compound	symmetry	case	method	remark	trap level Et − Ev (0/-) [eV]
orthorhombic FeLa4Sb2S10	Pbcm	antimony-on-iron antisite (Sb_Fe)	ML-DD-RSH-CAM	further charges may be stable	1.5
monoclinic arsenic telluride	C2/m	rhodium replacing tellurium (Rh_Te)	ML-HSE06	further charges may be stable	0.3
orthorhombic Cd3TeSe2	Fdd2	vacant cadmium site (Va_Cd)	ML-HSE06	further charges may be stable	0.6
orthorhombic In2BeS4	Pnma	indium-on-sulfur antisite (In_S)	ML-r2SCAN+rVV10 with HSE06 band edges	further charges may be stable	2.3